Machine-learning estimates for materials that may not exist (not calculations)

Within ML-r²SCAN+rVV10, KAgZrTe3 (P21/m) is found to have a shear modulus G of 14.6 GPa. glassy silicon aluminum boron oxide (Si0.83Al0.13B0.04O1.915) was studied in ML-DFT (r2SCAN) (remark: a learned potential made the glass), where its low-frequency dielectric constant equals 4.03.